Surrogate-model predictions

Q: What does ML-HSE06 give for C_Hf–Cu_i in baddeleyite-type HfO2?
A: The binding energy (positive if they attract) (Fermi level at mid-gap) is 1.63 eV.

Q: What does estimated HSE06 give for Hf on Ga's site next to Sr on Ga's site in wurtzite GaN (space group P63mc)?
A: The binding energy (positive if they attract) (Hf_Ga(+1) + Sr_Ga(0) → Hf_Ga–Sr_Ga(+1)) is 0.23 eV.